# Approximate values from a learned model for known or invented materials

We ran ML-r2SCAN on rhombohedral Mg4Hf2Au (space group R-3m, rhombohedral) and found that its free-carrier plasma frequency is 3.73 eV.